The (10-11) surface of TaZr3O6 (R-3) was studied in ML-r²SCAN, where its IP equals 3.66 eV.
The (021) surface of Mg2Ca(SO4)Cl4 (Pmma, orthorhombic) was studied in ML-r²SCAN, where its IP equals 7.53 eV.
Within ML-r²SCAN, the (010) surface of H5SbO5 (C2/m) is found to have an IP of 7.20 eV.
The (010) surface of LiMgGeOsO6 (Pnn2, orthorhombic) was studied in ML-r²SCAN, where its IP equals 5.81 eV.
Within ML-r2SCAN+rVV10, the (10-12) surface of lithium thorium phosphide Li2ThP2 (P-3m1, trigonal) is found to have an IP of 4.25 eV.
Within ML-r2SCAN+rVV10, the (01-1) surface of GeSiS3 (P1, triclinic) is found to have an IP of 5.92 eV.
The (100) surface of SiPa2S6 (P-1) was studied in ML-r2SCAN+rVV10, where its IP equals 5.52 eV.
Within ML-r²SCAN, the (100) surface of Li3Pr2(BO3)3 (P2_1/c, monoclinic) (remark: 4f levels left out) is found to have an IP of 5.27 eV.